compound  symmetry  functional  lowest plasma frequency [eV]
BaMg2Pb2  P4/nmm, no. 129  ML-r2SCAN meta-GGA  0.6